Surrogate-model predictions

HoHg(110) (Pm3̄m)/Sr₃SnO(110) (Pm3̄m) interface | ML-estimated r2SCAN+rVV10 | work of separation: 1.3 J/m²